Values estimated by a neural network for materials that may not exist (not calculations).

ML-r²SCAN on a learned potential's paths gives La migration by the vacancy mechanism in La4Sc2C3O7 (P21) (charge: 2, path: the easiest) an activation energy for migration of 2.1 eV.

ML-HSE gives a Se_As center in As4Ba2Sr3 (P21/c) (remark: further charges may be stable) a (1+/0) charge transition level above the VBM of 1.0 eV.